Approximate values: calculated results with some random noise added.

When the SrxPb1−xSnO3 (x = 0.5)/LaScO3 heterojunction, pseudomorphic on Sr0.5Pb0.5SnO3(001) (remark: this method failed a lab check: barrier for electrons) is treated with approximate dielectric-dependent hybrid+SOC, the conduction-band offset (LaScO3 minus Sr0.5Pb0.5SnO3) is 2.2 eV.
Within the approximate HSE06+SOC approximation, the conduction-band offset (In0.25Al0.75As0.375Sb0.625 minus Al0.625Ga0.375Sb) for the AlxGa1−xSb (x = 0.625)/In0.25Al0.75As0.375Sb0.625 heterojunction, pseudomorphic on GaSb(001) takes the value about -0.18 eV.
As for Te in place of Ge or Si at the interface of Ge on Si(001) (1.69×10¹⁴ per cm²), the impurity energy in bulk germanium relative to bulk silicon with approximate HSE comes out at 0.1 eV.
The approximate HSE06+SOC value of the change in n-type Schottky barrier height for P_Si at the a-Ti0.50(Si,Ge)0.50/Si0.5Ge0.5 interface (sample 3, plane 2, site 1, coordinated by 4 Si) is about -0.26 eV.
Result for a vertical WSeTe/phosphorene heterostructure of monolayers (remark: this method failed a lab check: barrier for holes), approximate r2SCAN+rVV10 with HSE06 band edges level, valence-band offset (phosphorene minus WSeTe): about -0.62 eV.
The approximate r2SCAN with HSE06 band edges number for the electron Schottky barrier of NbPt2 on GaP(110) (remark: this method failed its lab check) is about 1.3 eV.
